Learned estimates of DFT results for materials that may not exist.

With ML-DFT (r2SCAN), we obtain for Sc2ZrRh3 (P4/mmm) a bulk over shear modulus of 4.9.

Calculations on cesium cadmium oxide (Cs₆CdO₄) (P6₃mc) with ML-DFT (r2SCAN) yield a bulk over shear modulus of 2.8.

Calculations on lanthanum iron phosphide (LaFe₄P₁₂) (Im-3) with ML-DFT (r2SCAN) yield a bulk over shear modulus of 1.26.

With ML-DFT (r2SCAN), we obtain for ordered Ba₁.₅Ca₀.₅LaPt₆ (P1) a bulk over shear modulus of 2.9.

With ML-DFT (r2SCAN), we obtain for Ti₃MoNi₂ intermetallic (P-3m1) a bulk over shear modulus of 2.5.

Calculations on NpRu₆Al₅ intermetallic (C2/m) with ML-DFT (r2SCAN) yield a bulk over shear modulus of 2.0.

With ML-DFT (r2SCAN), we obtain for Hf₂NiPdPt intermetallic (P4/mbm) a bulk over shear modulus of 2.9.

Calculations on Ca4Nb4O11 (Cmmm) with ML-DFT (r2SCAN) yield a bulk over shear modulus of 2.1.

Calculations on Y2Au3Ga (Pmm2) with ML-DFT (r2SCAN) yield a bulk over shear modulus of 2.8.

Calculations on Sr₅As₂P (C2/c) with ML-r2SCAN+rVV10 yield a bulk over shear modulus of 1.6.

Calculations on ZnFeCoS5O16 (C2) with ML-r2SCAN+U yield a bulk over shear modulus of 2.1.

With ML-r2SCAN+rVV10, we obtain for BaMg5Sb4 (P-3m1) a bulk over shear modulus of 2.1.

With ML-DFT (r2SCAN), we obtain for Ca₂HfGa₃ intermetallic (R-3m) a bulk over shear modulus of 1.5.

Calculations on ScIn4Hf (P4/mmm) with ML-DFT (r2SCAN) yield a bulk over shear modulus of 2.2.

Calculations on Sc₅Fe₂Ni₂Ge₂Sb₃ (I4/mcm) with ML-DFT (r2SCAN) yield a bulk over shear modulus of 1.6.

Calculations on yttrium scandium oxide (Y₃ScO) (Ama2) with ML-r2SCAN+rVV10 yield a bulk over shear modulus of 1.7.